Crystal  Space group  Functional  Ideal solar cell efficiency for a 0.5 μm thick absorber with direct absorption only [%]
RhZnFrF6  Imma, no. 74  ML-r2SCAN shifted to the HSE06 gap  0.6